Approximate values: calculated results with some random noise added.

If approximate HSE06 + spin-orbit coupling is used for the interface of In<sub>0.125</sub>Al<sub>0.3125</sub>Ga<sub>0.5625</sub>P with AlP on GaP(001), the resulting electron barrier from the first layer into the second is -0.5 eV.
We report the approximate PBE0 transition level above valence band (-1/-2) for an aluminum vacancy next to aluminum-site zinc in AlN (remark: Zn_Al–v_Al can rearrange into a lower defect) as 2.2 eV.
Question: For 1L WSSe (S side down) supported on TiS<sub>2</sub>, what is the unrelaxed work of separation in approximate r2SCAN+rVV10? Answer: about 0.5 J/m².
The table lists the approximate r²SCAN metastable transition level above valence band (+1/0) for a substitutional phosphorus dopant next to a substitutional bismuth dopant in Ge as 0.03 eV.
